Surrogate-model predictions

compound, theory, remark, ideal work of separation [J m⁻²]
NdPt2(100) [Fd-3m]/TiB(001) [Pnma] stack, ML-estimated r²SCAN+rVV10, -, 3.76
P4/mmm FePd(101) on Cmcm ZrSi2(001), ML-estimated r²SCAN+rVV10, -, 3.12
Cmcm YSi(111) on Pnma Ca3AsN(100), ML-estimated r²SCAN+rVV10, this method failed a lab check: work of separation, 0.91
CaI2(0001) [P-3m1]/SnSb2Te4(0001) [R-3m] stack, ML-estimated r²SCAN+rVV10, -, 0.21
TiRu(111) [Pm-3m]/K(100) [Im-3m] stack, ML-estimated r²SCAN+rVV10, -, 1.28
P6/mmm BaAg5(0001) on Fm-3m Pt(111), ML-estimated r²SCAN+rVV10, -, 3.07
CuAu(101) [P4/mmm]/PtTe2(0001) [P-3m1] stack, ML-estimated r²SCAN+rVV10, -, 1.08
LaS(100) [Fm-3m]/YZn(100) [Pm-3m] stack, ML-estimated r²SCAN+rVV10, -, 1.39
Au(111) [Fm-3m]/Zr(10-10) [P63/mmc] stack, ML-estimated r²SCAN+rVV10, -, 3.8
NbN(10-10) [P-6m2]/CrB(021) [Cmcm] stack, ML-estimated r²SCAN+rVV10, -, 4.41
P63/mmc RhTe(10-10) on Pnma LaInO3(001), ML-estimated r²SCAN+rVV10, this method failed a lab check: work of separation, 0.72
Ru(10-10) [P63/mmc]/Sr2Si(001) [Pnma] stack, ML-estimated r²SCAN+rVV10, this method failed a lab check: work of separation, 2.77
Ba2ZnSb2(110) [Ibam]/AgBr(111) [Fm-3m] stack, ML-estimated r²SCAN+rVV10, -, 1.01
LiGa(100) [Fd-3m]/RbLaS2(10-14) [R-3m] stack, ML-estimated r²SCAN+rVV10, this method failed a lab check: work of separation, 0.79
R-3m CaCN2(01-12) on I4/mmm Sr2TiO4(001), ML-estimated r²SCAN+rVV10, -, 0.55
SrP(10-10) [P-62m]/AlInAs2(112) [P-4m2] [zincblende (110)] stack, ML-estimated r²SCAN+rVV10, -, 1.13
Pm-3m TiRe(100) on I41md NbAs(001), ML-estimated r²SCAN+rVV10, -, 5.07
CuGaS2(110) [I-42d]/C(100) [Fd-3m] stack, ML-estimated r²SCAN+rVV10, -, 3.32
ScAs(100) [Fm-3m]/GaAs(110) [F-43m] stack, ML-estimated r²SCAN+rVV10, this method failed a lab check: work of separation, 0.85
RbErO2(0001) [R-3m]/HgF2(111) [Fm-3m] stack, ML-estimated r²SCAN+rVV10, -, 0.9
Nb3Sn(110) [Pm-3n]/Cu(100) [Fm-3m] stack, ML-estimated r²SCAN+rVV10, -, 3.91
PtCoO2(0001) [R-3m]/V3Sb(110) [Pm-3n] stack, ML-estimated r²SCAN+rVV10, -, 7.07
Al2SiO5(001) with an Os(0001) overlayer, ML-estimated r²SCAN+rVV10, this method failed a lab check: a work of adhesion's change between two substrates, 1.23
Pm-3m SrMg(110) on C2/m Hf2Te(100), ML-estimated r²SCAN+rVV10, -, 1.37
Co(10-11) [P63/mmc]/TiRu(100) [Pm-3m] stack, ML-estimated r²SCAN+rVV10, -, 4.78
Zr(0001) [P63/mmc]/Hf2Ge(101) [I4/mcm] stack, ML-estimated r²SCAN+rVV10, -, 3.44
Im-3m V(100) on Cmcm YSi(111), ML-estimated r²SCAN+rVV10, -, 3.05
Co(111) [Fm-3m]/VB(010) [Cmcm] stack, ML-estimated r²SCAN+rVV10, -, 6.09
ZnAl2Te4(100) [I-4]/AgBr(100) [Fm-3m] stack, ML-estimated r²SCAN+rVV10, -, 0.31
Ca4Sb2O(001) [I4/mmm]/CeO2(111) [Fm-3m] stack, ML-estimated r²SCAN+rVV10, -, 0.93
YSi2(10-11) [P6/mmm]/SrF2(111) [Fm-3m] stack, ML-estimated r²SCAN+rVV10, this method failed a lab check: work of separation, 0.51
Fm-3m LaS(100) on F-43m YNiSb(100), ML-estimated r²SCAN+rVV10, this method failed a lab check: work of separation, 1.34